ML-r²SCAN+rVV10 predicts that a (1 0 2) slab of Ba4Sb2Se (I-42d) has an ionization potential of 3.25 eV. ML-r²SCAN+rVV10 gives a (1 0 0) slab of CsTl3In4Te6 (C2/m) an ionization potential of 3.86 eV. ML-DFT (r2SCAN) gives a (1 2 1) slab of barium plumbate (Pnma) an ionization potential of 6.20 eV. ML-r²SCAN+U gives a (1 1 0) slab of CaNiSi2S6 (C2/c) an ionization potential of 6.41 eV. ML-DFT (r2SCAN) predicts that a (0 0 1) slab of K2Zn3SiAs4 (Ibam) has an ionization potential of 1.95 eV. ML-r²SCAN+rVV10 predicts that the (0001) surface of As4Se3S3 (P31m) has an ionization potential of 5.60 eV. ML-DFT (r2SCAN) predicts that the (110) surface of BaCuCrSe3 (P21/m) has an ionization potential of 3.85 eV. ML-DFT (r2SCAN) gives a (1 1 1) slab of Ag2ZnBr4 (Fd-3m) an ionization potential of 6.20 eV. ML-r²SCAN+rVV10 predicts that the (100) surface of NaBiTe2 (Fdd2) has an ionization potential of 5.08 eV. ML-r²SCAN+rVV10 predicts that a (1 0 0) slab of Y2SnTe4 (Fd-3m) has an ionization potential of 4.86 eV. ML-r²SCAN+U+rVV10 predicts that a (1 1 0) slab of fergusonite calcium molybdate has an ionization potential of 6.40 eV. ML-DFT (r2SCAN) predicts that a (0 1 0) slab of AgMgAlTe3 (Cm) has an ionization potential of 5.49 eV. ML-DFT (r2SCAN) gives the (101) surface of Ba3AlGaSb2P2 (P21/c) an ionization potential of 3.49 eV. ML-r²SCAN+rVV10 predicts that a (21-30) slab of Be3TeSe2 (P6_1) has an ionization potential of 5.96 eV. ML-r²SCAN+D3 gives a (0 1 0) slab of Na2FeSnSe4 (P2/c) an ionization potential of 4.45 eV. ML-DFT (r2SCAN) predicts that a (0 0 1) slab of Ba9Sr16Zr8O25Se2S14 (I4/mmm) has an ionization potential of 4.98 eV.